README: all listed values are machine-learned estimates of what the stated method would give and should not be cited as calculations or measurements. Some random noise has been added.

Our estimated r2SCAN estimate of the dopant segregation energy for NbIr on Si(100) with the Be_Si substitutional defect at the interface (remark: an idealized interface) is about -2.6 eV.
Question: For the Te_Si substitutional defect at the boundary between Si(111) and a film of HfRh (remark: an idealized interface), what is the segregation energy in estimated r2SCAN? Answer: about -1.67 eV.
The estimated HSE06 prediction for the binding energy Eb for neutral pair from neutral constituents (isolated defects minus complex) of a tungsten-on-cerium substitution paired with interstitial vanadium in fluorite ceric oxide is 1.7 eV.
Result for the NiAl(110)/HfN(001) junction incorporating chlorine at a coverage of 0.44 ML (remark: this method has passed no lab check, and failed one on pairs that react), estimated r2SCAN+rVV10 level, separation energy per unit area (after relaxation, impurity kept on the side that minimizes the energy): 0.6 J/m^2.
As for a substitutional bismuth atom at an interface site in the HfZn2/Si(110) stack (remark: an idealized interface), the segregation energy per atom (most stable interface position minus a position inside the semiconductor) with estimated r2SCAN comes out at -1.7 eV.
The entry for the Pd interstitial adjacent to the F interstitial (Pd_i–F_i) in α-Ge records the estimated HSE06 binding energy (neutral pair from neutral constituents, energy released on pairing) as about 0.9 eV.
For the incremental binding energy (separate cluster and interstitial minus the combined complex, all neutral) for diamond-cubic germanium containing hafnium at an interstitial site attached to a vacant site bordered by three C in substitutional positions, the estimated HSE06 value is 6.4 eV.
Property: interface segregation energy; system: the PdCu/Ge(100) heterointerface hosting interstitial tantalum (remark: an idealized interface); estimated r2SCAN value: -2.7 eV.
For an extra silver atom between lattice sites at the a-SnO2/Si(100) interface (remark: an idealized interface; a learned potential made the glass), the estimated r2SCAN dopant segregation energy (positive if the dopant prefers the semiconductor interior to every interface site) is about -2.4 eV.
The short answer is that the estimated r2SCAN segregation energy (minimum dopant energy over interface sites minus its energy within the semiconductor) for the indium-on-Si substitution at the interface of Gd5Si3 (relaxed from COD 1533596) on Si(111) (remark: an idealized interface) is about -1.1 eV.
Estimated HSE06 puts the binding energy E_b for neutral defects (energy released on pairing) for the W_In–Te_As pair in CuAu-I ordered In0.5Ga0.5As (No. 115, ordered alloy structure) at about 0.19 eV.
At the estimated r2SCAN level, the segregation energy (minimum dopant energy over interface sites minus its energy within the semiconductor) for alpha-FeSi2 on Si(100) with one oxygen atom in an interstitial position at the interface (remark: an idealized interface) is about -0.5 eV.
Estimated HSE06 | a pair made of substitutional Cu on the B site and substitutional La on the B site in boron nitride (BN) (F-43m) | pair binding energy (neutral defects, positive = bound) | 0.4 eV
Estimated HSE06 predicts the pairing energy for neutral pair from neutral constituents (positive = bound) for Liᵢ-Znᵢ in cadmium telluride (CdTe) to be 0.77 eV.
Checked the estimated HSE06 binding energy (neutral pair relative to its separate neutral parts, positive if bound) for one chromium atom adsorbed on the sheet paired with one magnesium atom in place of a host W atom at nearest-neighbour distance in monolayer WS2 and got 4.8 eV.
What does estimated HSE06 give for the binding energy E_b (positive if bound) for neutral pair from neutral constituents of bismuth at the aluminum position paired with vanadium at an interstitial site in corundum (Al2O3)? 1.3 eV.
